Approximate values from a learned model for possibly hypothetical materials (not simulated directly):

HgMg₂S₃I₆O₂₁ (Pmm2), (Hg_Mg + Mg_Hg) defect complex, charge: 0
functional: ML-r2SCAN meta-GGA
site-exchange energy for two neighboring atoms: 0.31 eV

strontium iron zinc germanide Sr₂FeZnGe₂ (P6̄m2), (Sr_Zn + Zn_Sr) defect complex, charge: 0
functional: ML-r2SCAN meta-GGA
site-exchange energy for two neighboring atoms: 2.90 eV

strontium silver germanide Sr₃Ag₂Ge₃ (Cmcm), (Ag_Sr + Sr_Ag) defect complex, charge: 0
functional: ML-r2SCAN meta-GGA
site-exchange energy for two neighboring atoms: 1.91 eV

Zr2AlAs (Amm2), As and Zr on each other's sites, charge: 0
functional: ML-r2SCAN meta-GGA
site-exchange energy for two neighboring atoms: 5.02 eV